README: all listed values are machine-learned estimates of what the stated method would give and should not be cited as calculations or measurements. Some random noise has been added.

Within the estimated r²SCAN+rVV10 approximation, the relaxed separation work for PbO (001) coated with Ru (0001), with sulfur impurities at 1.1e15 cm⁻² at the boundary (remark: this method failed a lab check: a work of adhesion's change between two substrates) takes the value 0.3 J m⁻².
The predicted sequential binding energy (energy with which the preformed neutral cluster holds one further neutral interstitial) for the complex formed when the Li_i defect joins a monovacancy with three B substituted in its first shell in Si, using estimated HSE06, is 2.33 eV.
The work of adhesion (energy per area to part the interface into relaxed surfaces, leaving the impurity where the energy is lower) obtained with estimated r²SCAN for Pd (111) deposited over carbon at a dose of 8.3e14 cm^-2 on BeAl2O4 (100) (remark: not checked against measurements) is 0.7 J m⁻².
For reference, the estimated HSE06 binding energy (neutral pair from neutral constituents, energy released on pairing) for the Pt$_{i}$–Sb$_{O}$ pair in rutile GeO$_{2}$ (P4$_{2}$/mnm, No. 136) is 3.0 eV.
The estimated HSE06 binding energy (positive if they attract) (between neutral defects) for the vacancy-scandium pair (Vac(Cu)–Sc(Cu)) in cuprous oxide (Pn-3m) is 3.0 eV.
Next is the Bi-Sc pair (BiSi–ScGe) in zinc blende Si0.5Ge0.5 (ordered mixed crystal), where estimated HSE06 puts the pairing energy (neutral pair from neutral constituents, > 0 is attractive) at 2.1 eV.
Density functional theory with estimated r²SCAN puts the dopant segregation energy for carbon substituting for Si at the SiGe (100) face beneath a layer of Gd (remark: an idealized interface) at -2.3 eV.
The estimated HSE06 result for the E_b for neutral defects (positive means attraction) of the complex formed by Bi substituting for Te and Co in an interstitial position (Bi_{Te}–Co_{i}) in zincblende CdTe (F-43m) is 1.62 eV.
Using estimated r²SCAN, we find that the solute segregation energy (energy with the dopant at its preferred interface site less that with it in the semiconductor) for the sulfur interstitial at the boundary between Si (100) and a film of Be5Au (relaxed from COD 1510596) (remark: an idealized interface) is -3.6 eV.
The binding energy E_b (neutral defects, > 0 is attractive) obtained with estimated HSE06 for an interstitial vanadium atom adjacent to an interstitial B atom in 3C-SiC (F-43m, No. 216) is 1.64 eV.
For a Cd_Ge-Li_i pair in tetragonal germania, estimated HSE06 gives the complex binding energy (energy cost of separating the pair) for neutral defects as 3.83 eV.
At the estimated HSE06 level, the binding energy (positive if they attract) (between neutral defects) for the complex formed by substitutional C and substitutional Zn in α-Ge is 0.31 eV.
For the association energy (neutral pair from neutral constituents, positive means attraction) of the Cu$_\text{Ga}$-H$_\text{P}$ complex in GaP, estimated HSE06 yields 1.69 eV.
